Estimates for ideal, clean interfaces

At the ML-r2SCAN+rVV10 level, P213 PtAl(110) on Fm-3m SrCl2(110) (remark: this method failed a lab check: work of separation) shows an interfacial work of separation of 0.9 J m-2. According to ML-r2SCAN+rVV10, a cubic ScSe(100)/antiperovskite Na<sub>3</sub>OCl(100) stack (remark: this method failed a lab check: work of separation) has an interfacial work of separation of 1.2 J m-2. According to ML-r2SCAN+rVV10, an orthorhombic Y<sub>3</sub>Ge<sub>5</sub>(001)/cubic SrTiO<sub>3</sub>(100) stack (remark: this method failed a lab check: work of separation) has an interfacial work of separation of 1.1 J m-2. According to ML-r2SCAN+rVV10, a C15 YRh<sub>2</sub>(111)/antifluorite Rh<sub>2</sub>P(111) stack has an interfacial work of separation of 3.1 J m-2. According to ML-r2SCAN+rVV10, a cubic Fe(110)/hexagonal Ta<sub>2</sub>GaC(0001) stack has an interfacial work of separation of 5.3 J m-2. According to ML-r2SCAN+rVV10, P63/mmc Tc(10-11) on I4/mmm ZrAl3(101) has an interfacial work of separation of 4.3 J m-2. At the ML-r2SCAN+rVV10 level, P42/nmc ZrO2(001) on Fm-3m LiH(100) shows an interfacial work of separation of 0.6 J m-2. At the ML-r2SCAN+rVV10 level, P63/mmc Lu(0001) on R-3 Mo3Te4(10-11) shows an interfacial work of separation of 2.4 J m-2. According to ML-r2SCAN+rVV10, Fm-3m PbS(110) on Pnma SrHfO3(001) has an interfacial work of separation of 1.1 J m-2. According to ML-r2SCAN+rVV10, the Cr(110)/LiCl(110) interface (remark: this method failed a lab check: a work of adhesion's change between two substrates) has an interfacial work of separation of 0.8 J m-2. At the ML-r2SCAN+rVV10 level, an orthorhombic CaCl<sub>2</sub>(010)/TiO<sub>2</sub>(101) (I4<sub>1</sub>/amd) stack shows an interfacial work of separation of 0.4 J m-2. At the ML-r2SCAN+rVV10 level, a cubic Ir(100)/tetragonal MgF<sub>2</sub>(101) stack (remark: this method failed a lab check: work of separation) shows an interfacial work of separation of 0.7 J m-2. At the ML-r2SCAN+rVV10 level, a cubic LaS(100)/cubic GeTe(100) stack (remark: this method failed a lab check: work of separation) shows an interfacial work of separation of 1.4 J m-2. At the ML-r2SCAN+rVV10 level, P6/mmm TaB2(10-12) on P4/mmm TiAl(001) shows an interfacial work of separation of 5.5 J m-2. According to ML-r2SCAN+rVV10, a bcc W(110)/orthorhombic ZrPtGe(001) stack has an interfacial work of separation of 4.2 J m-2. According to ML-r2SCAN+rVV10, a fluorite-type NiSi<sub>2</sub>(110)/orthorhombic YSi(010) stack has an interfacial work of separation of 2.1 J m-2.